Output of a DFT surrogate:

| crystal | space group | case | functional | remark | result |
|---|---|---|---|---|---|
| HfZrSe5S | Pmc21, #26 | - | ML-r2SCAN and r2SCAN+rVV10 | - | electronic dielectric constant 8.9 |
| KBi3Se2S4 | P21 | at 300 K | ML-r2SCAN+rVV10 | - | phonon thermal conductivity of the isotopically pure crystal 0.70 W/(m K) |
| C16H12BrN3S | P-1, #2 | - | ML-HSE06 hybrid DFT | - | estimated E_g 3.39 eV |
| K2MoO4 | C2/m | - | ML-HSE06 hybrid DFT | - | electronic dielectric constant 2.57 |
| Hg(NH2)Cl | Pmma, #51 | - | ML-HSE06 hybrid DFT | - | electronic dielectric constant 3.43 |
| β-Ga2O3(001) contacted by LaC2 | - | - | ML-r2SCAN with HSE06 band edges | this method failed a lab check | Schottky barrier Φ_n -0.04 eV |
| TeO3 | P6322, #182 | - | ML-r2SCAN meta-GGA | - | CBM effective mass 0.30 m_e |
| Mg3GeN | Pm-3m | - | ML-r2SCAN meta-GGA | - | modulus of elasticity in shear 45.6 GPa |
| Rb2AgYCl6 | Fm-3m, #225 | - | ML-r2SCAN+rVV10 | - | CBM effective mass 0.59 m_e |
| SrCu7As12S9I11 | P-1, #2 | - | ML-r2SCAN meta-GGA | - | enthalpy of formation -0.33 eV/atom |
| C8H8N2Cl2 | C2/m | - | ML-r2SCAN+rVV10 | - | effective mass of a hole (m*_h) 4.7 m_e |
| RbCa2BiO5 | C2/m, #12 | - | ML-r2SCAN meta-GGA | without LO-TO splitting | highest-frequency Γ mode without LO–TO splitting 614 cm⁻¹ |
| Li2CrSi4O10 | P-1 | - | ML-r2SCAN+U | - | estimated E_g 2.74 eV |
| Zn3Hg2S5 | P21 | (10-1) surface | ML-r2SCAN meta-GGA | - | ionization potential 6.09 eV |
| RbAu(N3)4 | C2/c, #15 | Rb_Au–Au_Rb double antisite, charge: 0 | ML-r2SCAN meta-GGA | - | close anti-site pair energy 2.51 eV |
| Sm3Si3BiO12 | P-1 | (10-3) surface | an ML model of the study of adsorption in HSE06 (starting from r2SCAN's structures) | - | HSE06 adsorption energy of O 2.94 eV |
| La2GeTe | R-3m, #166 | - | ML-r2SCAN meta-GGA | - | modulus of elasticity in shear 33.2 GPa |
| Sr5Bi2Te2S6 | P-3m1 | - | ML-r2SCAN+rVV10 | - | modulus of elasticity in shear 25.3 GPa |
| Sm10In16Ga24Co5 | P4/mmm | neutral Sm vacancy, Sm-rich | ML-r2SCAN meta-GGA | - | energy of formation 2.74 eV |
| largely disordered Ca3Ir on amorphous Al2O3 with 7 O/nm² between them | - | - | ML-r2SCAN meta-GGA | a learned potential made the glass | rigid work of separation 2.47 J m⁻² |
| Au3InTiTe4 | P-43m, #215 | - | ML-HSE06 hybrid DFT | - | estimated E_g 1.43 eV |
| Zr2Si3Ag6O13 | P21, #4 | - | ML-r2SCAN meta-GGA | - | average linear thermal expansivity at T = 300 K 7.5 ppm/°C |
| NaLa5Mg3Ga4Ru3 | Immm | - | ML-r2SCAN meta-GGA | - | estimated E_g 0.00 eV |
| amorphous Al0.82Si0.09Mg0.09O1.5 | - | - | an ML model of a learned potential | - | density (d) 2.86 g/cm³ |